# Estimates from a network trained on simulations (not simulated directly)

[ML-r2SCAN with HSE06 band edges] Bi2Sr2O7 (Imma), Si substitutional on Bi (SiBi) (remark: further charges may be stable): E(+/0) - E_VBM = 0.9 eV
[ML-r2SCAN+rVV10] amorphous Si36Ti33Ni31 oxide (remark: a learned potential made the glass): Young modulus = 86 GPa